# Surrogate-model predictions for real and hypothetical materials

[ML-r2SCAN+rVV10] C16H12O2 (P2_1): VB1–VB2 splitting = 0.002 eV
[ML-r²SCAN] BiCa2SbN4 (Pmn2_1): mean LO phonon frequency ω_LO = 58.8 meV
[ML-HSE06] ZnMgTe2 (I-42d), Se_Te (remark: further charges may be stable): (0/1-) CTL below the CBM = 0.11 eV
[ML-r2SCAN+U+rVV10 shifted to the HSE06 gap] InFeCl5 (C2/c): Abbe value = 26.0
[ML-r2SCAN+U] ferric arsenate (C222_1): F_vib(600 K) = -47 meV per atom
[ML-r2SCAN+rVV10] Ti2AgSbS2 (I-4m2): net magnetization = 0.001 Bohr magnetons per atom
[ML-r2SCAN+rVV10 with HSE06 band edges] CuLaBaS3 (P2_1), K_Ba, in the growth that favours it most (remark: further charges may be stable): defect formation energy ΔH_D,q (q = +1, E_F = E_V) = 1.00 eV
[ML-r2SCAN shifted to the HSE06 gap] BiSrO2Br (P2_1/m): lowest photon energy with direct absorption coefficient α_dir ≥ 1 μm⁻¹ = 4.86 eV
[ML-r²SCAN] CrBMo6C3 (Pbcn): width of the photon-energy range with hyperbolic dispersion = 0.000 eV
[ML-HSE06] K3SbO4 (P2/c): electronic polarizability = 11.8 Å³ per formula unit
[ML-r²SCAN] Ca7Y (Fm-3m): percentage of solar radiation absorbed by an opaque slab = 28.8 %
[ML-r2SCAN + spin-orbit coupling] Ge3SbN3S3 (P6_3): spin splitting ΔE_VB = 1.46 meV
[ML-r²SCAN] AgMoSc (P-62m): energetic preference for ferromagnetism over the lowest-lying alternative ordering = 0 meV per magnetic atom
[ML-r²SCAN] ScK4SbO6 (Imma), at 300 K: anharmonic phonon line width in % of frequency (heat-capacity-weighted average) = 2.90
[ML-r2SCAN+rVV10] amorphous Te0.69Sb0.25Ge0.06 (remark: a learned potential made the glass): average bond length = 2.864 Å
[ML-HSE06] CuBi3S5 (Pmc2_1): estimated direct band gap = 1.41 eV